Surrogate-model predictions

## bulk 2H-tungsten disulfide in P6₃/mmc, no. 194, migration of the Ge interstitial, net charge 0
ML-estimated HSE06 results
migration barrier: 0.95 eV

## bcc tantalum in Im3̄m, no. 229, vacancy-assisted diffusion of substitutional In on Ta sites
ML-r²SCAN results
migration barrier: 0.95 eV

## GaAs in F-43m, P migration by the vacancy mechanism, zinc-blende, on As's site, paired with a vacancy of As, charge +3
ML-r²SCAN results
migration barrier: 1.99 eV

## zinc-blende ZnS in F4̄3m, no. 216, vacancy-assisted diffusion of substitutional Be on Zn sites, doubly negative
ML-HSE06 results
migration barrier: 1.55 eV